Output of a DFT surrogate for real and hypothetical materials:

Compound & Theory & Remark & Work per unit area to separate the interface without relaxation [J/m^2] \\
\hline
crystalline Au3VN4 in contact with a-HfSiO4 & ML-r²SCAN & a learned potential made the glass & 1.10 \\
IrRe in contact with a-SiO2 & ML-r²SCAN & a learned potential made the glass & 0.83 \\
RhAl on amorphous Al2O3 & ML-r²SCAN & a learned potential made the glass & 1.65 \\
BaTi in contact with a-Al2O3, with 4.5 interfacial O atoms per nm² & ML-r²SCAN & a learned potential made the glass & 2.37 \\
crystalline Au3NbC4 on amorphous Al2O3 with 7 O/nm² between them & ML-r²SCAN & a learned potential made the glass & 2.08 \\
Nb3Mg on amorphous ZrO2 with 7 O/nm² between them & ML-r²SCAN & a learned potential made the glass & 3.16 \\
Pt3Rh in contact with a-Al2O3 & ML-r²SCAN & a learned potential made the glass & 1.23 \\
Pb in contact with a-SiO2 & ML-r²SCAN & a learned potential made the glass & 0.04 \\